Rough figures, taken from calculations and perturbed at random.

The energy relative to the main interface site (in place of P, in the sixth atomic layer of InP) for tellurium sitting on arsenic or phosphorus sites where the In0.5Al0.5As layer meets the underlying InP(001) (sheet concentration of 1.43×10¹⁴ atoms/cm²), according to approximate DFT-r2SCAN, is about 0.05 eV.
Density functional theory with approximate DFT-r2SCAN puts the energy relative to the main interface site (as an interstitial, in the interface) for Na as an interstitial at the interface of Si0.5Ge0.5 on Si(110) (1.19×10¹⁴ per cm²) (remark: the alloy is an ordered stand-in) at about 0.01 eV.
The approximate DFT-HSE06 prediction for the energy relative to the main interface site (in place of Sb, in the interior of GaSb) of the Te-on-Sb substitutional defect at the interface of InAs on (001)-oriented GaSb (sheet concentration of 1.33×10¹⁴ atoms/cm²) is about 0.2 eV.
Modelling In in place of Al or Ga at the interface of AlN on GaN(0001) (2.85×10¹⁴ per cm²) with approximate DFT-r2SCAN, one finds that the energy relative to the main interface site (in place of Ga, in the interior of GaN) is about 0.15 eV.
As for Na as an interstitial at the interface of Si0.5Ge0.5 on Ge(001) (1.55×10¹⁴ per cm²) (remark: the alloy is an ordered stand-in), the energy relative to the main interface site (as an interstitial, in the interior of Si0.5Ge0.5) with approximate DFT-r2SCAN comes out at 0.01 eV.
According to approximate DFT-r2SCAN, the energy relative to the main interface site (in place of Ga, in the interior of GaAs) for Ge in place of Ga or In at the interface of In0.5Ga0.5P on GaAs(001) (1.56×10¹⁴ per cm²) equals about 0.05 eV.
For a system consisting of boron sitting on aluminum or indium sites where the In0.5Al0.5As layer meets the underlying InP(001) (sheet concentration of 1.43×10¹⁴ atoms/cm²), the approximate DFT-HSE06 energy relative to the main interface site (in place of In, in the first atomic layer of InP) is 0.0 eV.
With exchange and correlation described by approximate DFT-r2SCAN, the energy relative to the main interface site (in place of Si, in the interior of Si0.5Ge0.5) for Si0.5Ge0.5 on Ge(001) with a substitutional Sn impurity (Ge or Si site) at the interface (sheet concentration of 1.55×10¹⁴ atoms/cm²) (remark: the alloy is an ordered stand-in) is 0.02 eV.
For a system consisting of the C-on-As substitutional defect at the interface of In0.5Al0.5As on (001)-oriented In0.5Ga0.5As (sheet concentration of 1.44×10¹⁴ atoms/cm²), the approximate DFT-HSE06 energy relative to the main interface site (in place of As, in the second atomic layer of In0.5Al0.5As) is 0.01 eV.
In the approximate DFT-HSE06 description of Tl in place of Ge or Si at the interface of Si0.5Ge0.5 on Ge(001) (1.55×10¹⁴ per cm²) (remark: the alloy is an ordered stand-in), the energy relative to the main interface site (in place of Ge, in the interior of Ge) is 0.0 eV.
